Estimates, from a fitted model

Table. ML-estimated static dielectric constant.
Ba₁.₅Ca₀.₅Ce₀.₀₁₈DyNbO₆.₀₄ | 40
TeS | 19
Sr0.2Cd0.8F2 | 9
GeTe₀.₁S₀.₉ | 31
Fe₂Sb₄O₁₃ | 15
Ce2ON2 | 29
Ho₀.₄₅Y₀.₅₅VO₄ | 11
LiZnSbO₄ | 10
PbSn0.82Ti0.18O3 (space group P4mm) | 170
Sr3MnNb2O9 | 40
Ca₂MgGe₂O₇ | 13
Ba₃W₂N₆ (space group I4/mmm, tetragonal) | 20
NaKMoO₄ | 6.1
K2AsH5O6 | 6.0
GdZrTaO6 | 29
NaTl₃Sb₄P₂O₁₇ | 13